Cr₂AlC (0001)/LaSn₃ (100) stack / ML-r2SCAN+rVV10 (remark: this method failed a lab check) / interfacial work of separation: 3.33 J/m^2
TiGe₂ (111)/NbB₂ (101̄1) stack / ML-r2SCAN+rVV10 (remark: this method failed a lab check) / interfacial work of separation: 2.09 J/m^2
RbF (100)/Bi₄Te₃ (101̄4) stack / ML-r2SCAN+rVV10 (remark: this method failed a lab check) / interfacial work of separation: 0.21 J/m^2
YB₁₂ (110)/SrTiO₃ (110) stack / ML-r2SCAN+rVV10 (remark: this method failed a lab check) / interfacial work of separation: 2.22 J/m^2
tetragonal HfO₂ (100)/V₂C (110) stack / ML-r2SCAN+rVV10 (remark: this method failed a lab check) / interfacial work of separation: 3.26 J/m^2
PtCoO₂ (011̄2)/MnO₂ (100) stack / ML-r2SCAN+rVV10 (remark: this method failed a lab check) / interfacial work of separation: 1.94 J/m^2
K₂Se (110)/AlGaN₂ (100) [wurtzite (11-20)] stack / ML-r2SCAN+rVV10 (remark: this method failed a lab check) / interfacial work of separation: 0.73 J/m^2
NbAu₂ (101̄1)/NiTiO₃ (101̄4) stack, lattice match 2 / ML-r2SCAN+rVV10 (remark: this method failed a lab check) / interfacial work of separation: 1.74 J/m^2